# Properties predicted by machine learning (not first-principles results)

| Crystal | Symmetry | System | Functional | Remark | Result |
|---|---|---|---|---|---|
| monolayer PdSe2 on TaC(100) | - | - | ML-r2SCAN+rVV10 with HSE06 band edges | this method failed a lab check | E_c − E_F at the interface 0.77 eV |
| AlP | F-43m | Ti on Al's site | ML-r2SCAN with HSE06 band edges | further charges may be stable | (1+/0) donor level above the valence band 1.17 eV |
| Ga4Mg3 | P4/mmm | - | ML-DFT-r2SCAN | - | modulus of rigidity (G) 17.7 GPa |
| BaMg2Cu2 | C2/m | (101) surface | ML-DFT-r2SCAN | - | specific surface energy 0.68 J m-2 |
| trigonal SrSb2O6(10-12) on a ZnGa(100) (Pm-3m) substrate, coincidence cell 2 | - | - | ML-r2SCAN+rVV10 | this method failed a lab check | interface separation energy 1.33 J m-2 |
| VTiKCl6 | C2/c, monoclinic | - | ML-r2SCAN+U+rVV10 | - | effective mass of holes 13.5 mₑ |
| Tm2BaO4 | Cmcm, orthorhombic | Pr_Tm | an ML model of the study of a defect (r2SCAN, against HSE06's band edges, with one trapped carrier's self-interaction removed) | further charges may be stable | E_f(defect) at E_F = (E_V + E_C)/2 for the most favorable chemical potentials 0.24 eV |
| AlRu7W6 (3-2-12) | R-3, rhombohedral | - | ML-DFT-r2SCAN | - | workfunction 4.78 eV |
| MoCuLu2O6 | P21/c, monoclinic | - | ML-r2SCAN+U and HSE06 | - | low-frequency dielectric constant 21.4 |
| CuNbO5C | P21, monoclinic | - | ML-r2SCAN+rVV10 | - | estimated band gap 1.03 eV |
| hexagonal InN(0001)A on a tetragonal CuInS2(101) substrate | - | - | ML-r2SCAN+rVV10 | this method failed a lab check | interface separation energy 1.71 J m-2 |
| Ho2TlIrO8 | Cmmm | - | ML-DFT-HSE06 | 4f levels left out | estimated band gap 1.27 eV |
| VLa2Sb4 | Cmcm, orthorhombic | - | ML-DFT-r2SCAN | - | free-carrier plasma frequency 2.68 eV |
| NaNbO3/K0.5Ag0.5TaO3 on PbSn0.75Ti0.25O3(001) | - | - | an ML model of a dielectric-dependent hybrid with spin–orbit coupling | this method failed a lab check | conduction band offset (K0.5Ag0.5TaO3 relative to NaNbO3) 0.46 eV |
| Ti2Ga on Si(111), with segregated La | - | - | ML-r2SCAN with HSE06 band edges | this method failed a lab check | E_c − E_F at the interface 0.25 eV |
| Sc4Ba3O9 | R3, rhombohedral | - | ML-r2SCAN0 | - | low-frequency dielectric constant 26.7 |
| Cr4AgTl3O14 | C2/c, monoclinic | - | ML-DFT-HSE06 | - | estimated band gap 2.82 eV |
| Nb2AgSe4 | Cmcm, orthorhombic | - | ML-r2SCAN+rVV10 | - | bulk modulus B_0 72 GPa |
| Ga4CuFe3 (001) | P4/mmm, tetragonal | - | an ML model of the study of adsorption in HSE06 (starting from r2SCAN's structures) | - | ΔE_ads(HCOO) at the HSE06 level -1.53 eV |
| Rh2P on InP(110) | - | - | ML-r2SCAN with HSE06 band edges | this method failed a lab check | E_c − E_F at the interface 0.29 eV |
| NiMnSrF6 | C2, monoclinic | - | ML-r2SCAN+U | - | effective mass of holes 23.0 mₑ |
| Rh2Sc5Sb5 | Immm, orthorhombic | - | ML-DFT-r2SCAN | - | bulk modulus B_0 87 GPa |
| CdBiO2At | P21/m, monoclinic | V_Cd | ML-r2SCAN with HSE06 band edges | further charges may be stable | (1+/0) donor level above the valence band 0.23 eV |
| amorphous 54.4CaO·26.6Al2O3·19SiO2 | - | - | ML-DFT-r2SCAN | a learned potential made the glass | static dielectric constant ε_0 9.6 |
| LiZrNTe | P3m1 | Te and Li on each other's sites, charge: 0 | ML-DFT-r2SCAN | - | defect formation energy E_form of a closely spaced antisite pair 4.74 eV |
| NaHTeO3 | P-1, triclinic | - | ML-DFT-HSE06 | - | estimated band gap 4.71 eV |
| Ba0.5Pb0.5Hf0.75Ti0.25O3/LaScO3 heterostructure, coherently strained to (001)-oriented SrHfO3 | - | - | an ML model of a dielectric-dependent hybrid with spin–orbit coupling | this method failed a lab check | valence band offset (Ba0.5Pb0.5Hf0.75Ti0.25O3 relative to LaScO3) 0.53 eV |
| β-Al0.25In0.25Ga1.5O3/β-Al0.75Ga1.25O3 heterostructure, coherently strained to (010)-oriented β-Al1.5In0.25Ga0.25O3 | - | - | an ML model of a dielectric-dependent hybrid with spin–orbit coupling | this method failed a lab check | conduction band offset (β-Al0.75Ga1.25O3 relative to β-Al0.25In0.25Ga1.5O3) 0.86 eV |
| Hf3Al2N4 (10-14) | P-3m1, trigonal | - | ML-DFT-r2SCAN | - | workfunction 2.87 eV |
| PtGa2 on CdZnTe2(110) | - | - | ML-r2SCAN with HSE06 band edges | this method failed a lab check | E_c − E_F at the interface 0.64 eV |
| NiSb on Cd2SeTe(001) | - | - | ML-DFT-r2SCAN | - | interface energy E_int 0.79 J m-2 |
| I4/mmm TiH2(101) on P-3m1 Ag2BaS2(0001) | - | - | ML-r2SCAN+rVV10 | this method failed a lab check | interface separation energy 0.94 J m-2 |